Estimated by a model fitted to DFT

{"compound": "P63/mmc Nb4AlC3(0001) on P-6m2 ZrTe(10-10)", "method": "ML-predicted r2SCAN+rVV10", "work of separation [J/m²]": 2.26}
{"compound": "CuAlSe2(101) (I-42d) deposited on SrBi2O4(100) (C2/m)", "method": "ML-predicted r2SCAN+rVV10", "work of separation [J/m²]": 0.51}
{"compound": "Sr(10-10) (P63/mmc) deposited on PdGa(100) (P213)", "method": "ML-predicted r2SCAN+rVV10", "work of separation [J/m²]": 1.93}
{"compound": "Sr2GeSe4(010) (Ama2) deposited on MgF2(100) (P42/mnm)", "method": "ML-predicted r2SCAN+rVV10", "work of separation [J/m²]": 0.45}
{"compound": "Im-3m V(100) on I41/amd HfSiO4(110)", "method": "ML-predicted r2SCAN+rVV10", "remark": "this method failed a lab check: work of separation", "work of separation [J/m²]": 1.83}
{"compound": "Fm-3m YB12(111) on P42/mnm GeO2(101)", "method": "ML-predicted r2SCAN+rVV10", "remark": "this method failed a lab check: work of separation", "work of separation [J/m²]": 3.25}
{"compound": "TaSe3(001) (P21/m) deposited on Tb2O2Te(103) (I4/mmm)", "method": "ML-predicted r2SCAN+rVV10", "remark": "this method failed a lab check: work of separation", "work of separation [J/m²]": 0.64}
{"compound": "Ni3Ge(111) (Pm-3m) deposited on Li3P(0001) (P63/mmc)", "method": "ML-predicted r2SCAN+rVV10", "remark": "this method failed a lab check: work of separation", "work of separation [J/m²]": 1.26}
{"compound": "PdSb2(111) (Pa-3) deposited on TiSe2(0001) (P-3m1)", "method": "ML-predicted r2SCAN+rVV10", "work of separation [J/m²]": 0.93}
{"compound": "Be(0001) on Zr-ended SrZrO3(101) (orthorhombic perovskite structure)", "method": "ML-predicted r2SCAN+rVV10", "remark": "this method failed a lab check: a work of adhesion's change between two substrates", "work of separation [J/m²]": 1.32}
{"compound": "Cr(100) (Im-3m) deposited on MgMoN2(10-12) (P63/mmc)", "method": "ML-predicted r2SCAN+rVV10", "remark": "this method failed a lab check: work of separation", "work of separation [J/m²]": 4.08}
{"compound": "P-6m2 MoP(0001) on Cmcm TiSi2(001)", "method": "ML-predicted r2SCAN+rVV10", "work of separation [J/m²]": 4.85}